These calculated values have been blurred a little, so none is exact.

The short answer is that the approximate r²SCAN with HSE06 band edges Φ_Bp for the interface between Y and GaSb(001) (remark: this method failed a lab check: a barrier's change between two contacts on one III–V crystal; this method failed a lab check: a barrier's change between two nitrides or other such compounds on Si or Ge) is 0.75 eV.
For the lowest obtained energy ΔE_min at 4.37 Å defect spacing and charge 0, measured from the closest-pair configuration of the (Ga_{Al} + B_{Al}) complex in wurtzite aluminum nitride, approximate DFT (r2SCAN) yields about -0.1 eV.
The approximate HSE06 with spin–orbit coupling conduction band offset of the second layer with respect to the first layer for the InAlAs (56.25% In)/AlAsSb (50% Sb) heterojunction on a (001) In0.5625Al0.4375As substrate is 0.6 eV.
When In0.25Al0.375Ga0.375As/In0.3125Ga0.6875As on InP(110) is treated with approximate HSE06 with spin–orbit coupling, the valence band offset of the first layer with respect to the second layer is -0.4 eV.
Note that the approximate r²SCAN (VASP, unrelaxed) bulk-to-site segregation energy for Sn for Si in plane 2 (site 2, with 4 Si as neighbours) at a contact of amorphous Ti0.33Si0.67 on Si, sample 4 is 0.10 eV.
For the (Sc_{Si} + Ge_{Si}) complex in 4H-silicon carbide (P6_3mc), the acceptor ionization energy (0/-) expected from approximate hybrid DFT (HSE06) is 0.53 eV.
The trap level E_t − E_v (-/3-) obtained with approximate DFT (r2SCAN) for the (O_{i} + H_{i}) complex in C-type yttrium oxide is 2.53 eV.
Based on approximate DFT (r2SCAN), the E_seg (relative to bulk In0.5Ga0.5As) for Fe_Al, Fe_Ga or Fe_In at the In0.5Al0.5As/In0.5Ga0.5As(001) interface (1.44×10¹⁴ per cm²) is estimated at about 0.0 eV.
Property: valence band offset of the bottom layer with respect to the top layer; system: a bilayer with BiBrTe on top of GaSe (remark: this method failed a lab check: barrier for holes); approximate r²SCAN+rVV10 with HSE06 band edges value: about -0.27 eV.
The table lists the approximate hybrid DFT (HSE06) binding energy of the complex for neutral defects (positive means attraction) for the (H_{i} + Si_{Y}) complex in bixbyite yttrium oxide as about 2.97 eV.
For the (Si_{Ga} + Mg_{Ga}) complex in alpha-gallium nitride, we find the approximate hybrid DFT (HSE06) binding energy of the complex for Mg_{Ga}[-] + Si_{Ga}[+] → (Mg_{Ga}–Si_{Ga})[0] (positive means attraction) to be about 0.2 eV.
The approximate r²SCAN+rVV10 with HSE06 band edges number for the valence band offset of the bottom layer with respect to the top layer of a bilayer with PbI2 on top of ZrSe3 (remark: this method failed a lab check: barrier for holes) is about 0.38 eV.
Approximate r²SCAN+rVV10 with HSE06 band edges valence band offset of the film with respect to the substrate for the Sb2Te3(0001) [R-3m]/SnO2(101) [P4_2/mnm] heterointerface: 2.72 eV.
Based on approximate hybrid DFT (HSE06), the shift in band alignment of AlN with respect to GaN for the Mn-for-Al or Mn-for-Ga substitution at the heterointerface of AlN on (0001)-oriented GaN (2.85×10¹⁴ per cm²) (remark: a nearly equal site gives another shift) is estimated at -0.23 eV.
The approximate r²SCAN+rVV10 functional places the work of separation W_sep for Ir(111)/zircon-type YVO4(110) (remark: this method failed a lab check: a work of adhesion's change between two substrates) at 1.10 J/m^2.
Note that the approximate DFT (r2SCAN) E_m (3D, upper bound) for V_{Al}-mediated Ga_{Al} diffusion in wurtzite aluminum nitride (q=-3) is about 2.33 eV.
